Properties predicted by machine learning for possibly hypothetical materials (not calculations):

[ML-HSE06 with spin–orbit coupling] In₀.₂₅Al₀.₇₅As₀.₁₈₇₅P₀.₈₁₂₅–Si₁₋ₓSnₓ (x = 0.03125) heterointerface, coherently strained to (001)-oriented GaAs (remark: this method failed a lab check): valence-band offset (In₀.₂₅Al₀.₇₅As₀.₁₈₇₅P₀.₈₁₂₅ minus Si₀.₉₆₈₇₅Sn₀.₀₃₁₂₅) = -0.6 eV
[ML-DFT (r2SCAN)] orthorhombic Sr₄Ag₂IrRh₂F₂₃ (P222₁, orthorhombic): electron effective mass m* = 25 m₀
[ML-RPBE] orthorhombic La₂Cu₃Ga (Imm2, orthorhombic), (130) surface plane: *CO adsorption energy ΔE from RPBE = -1.2 eV
[ML-r2SCANh] rhombohedral Gd₇SiB₇SeO₂₂ (R3̄c, rhombohedral) (remark: without LO-TO splitting): highest-frequency Γ mode without LO–TO splitting = 1371 cm-1
[ML-DFT (r2SCAN)] monoclinic Ba₃MoOSe₄ (C2/m, monoclinic): shear modulus = 19 GPa
[ML-r2SCAN+rVV10 with HSE06 band edges] HfB₂(112̄0) [P6/mmm]/Cu₂ZnGeS₄(001) [I4̄2m] contact (remark: this method failed a lab check): n-type SBH = 0.8 eV
[ML-HSE06 with spin–orbit coupling] InₓAl₁₋ₓAs (x = 0.0625)–ZnO heterointerface, coherently strained to (001)-oriented GaAs (remark: this method failed a lab check): conduction-band offset (ZnO minus In₀.₀₆₂₅Al₀.₉₃₇₅As) = -0.6 eV
[ML-r2SCAN+rVV10] tetragonal Ba₂In₂Sb₅ (P4/mmm, tetragonal): bulk modulus = 41 GPa
[ML-r2SCAN+rVV10 with HSE06 band edges] SrTiO₃(100) [Pm3̄m]/CaZn₂As₂(0001) [P3̄m1] heterojunction: valence-band offset (SrTiO₃ minus CaZn₂As₂) = -3.0 eV
[ML-hybrid DFT (HSE06)] Ca2ZnO3 (Pnma), O vacancy (remark: further charges may be stable): (+/0) level relative to the valence band maximum = 2.9 eV
[ML-DFT (r2SCAN)] tetragonal Zr₄NbFe₅ (P4/mmm, tetragonal): unscreened plasma frequency = 3.5 eV
[ML-hybrid DFT (HSE06)] tetragonal YBi₂O₄Cl (P4/mmm, tetragonal), point defect Se_Cl (remark: further charges may be stable): (+/0) level relative to the valence band maximum = 0.6 eV
[ML-r2SCAN+rVV10] MgIn3SnP5 (P1): predicted Eg = 1.3 eV
[ML-DFT (r2SCAN)] tetragonal NaLi₂AsS₄ (I4̄2m, tetragonal): high-frequency dielectric constant ε∞ (r2SCAN) = 4.2
[ML-r2SCAN+rVV10] WN(101̄0) [P6̄m2]/BeSiN₂(010) [Pna2₁] junction (remark: this method failed a lab check): work per unit area to separate the interface into two free surfaces = 1.7 J/m2
[ML-r2SCAN+rVV10] monoclinic ordered Ba₉Ge₂Te₁.₅Se₇.₅S₃ (P2/c, monoclinic): hole effective mass mp* = 4 m₀
[ML-r2SCAN with HSE06 band edges] monoclinic CaGa₂O₄, point defect Pm_Ca (remark: further charges may be stable; 4f levels left out): (+/0) level relative to the valence band maximum = 4.9 eV
[ML-DFT (r2SCAN)] orthorhombic Y₂Cu₅Ir₃ (Ibam, orthorhombic): unscreened plasma frequency = 2.8 eV
[ML-r2SCAN+rVV10] P4/mmm MnPt(110) on Fm-3m Al(111) (remark: this method failed a lab check): work per unit area to separate the interface into two free surfaces = 3.7 J/m2
[ML-DFT (r2SCAN)] monoclinic ZrOF (P2₁/c, monoclinic), (100) surface plane: vacuum work function = 3.5 eV
[ML-DFT (r2SCAN)] Zr2MoRe (Fm-3m): shear modulus = 45 GPa
[ML-DFT (r2SCAN)] orthorhombic CeScOS₂ (Pnma, orthorhombic): hole effective mass mp* = 45 m₀
[ML-DFT (r2SCAN)] tetragonal Y₂Sc₄P₁₂Au₉ (I4mm, tetragonal), (103) surface plane: E_ads(H) from r2SCAN = -0.4 eV
[ML-DFT (r2SCAN)] tetragonal MgZrN₂ (I4₁/amd, tetragonal), (310) surface plane: E_vac − E_VBM = 4.2 eV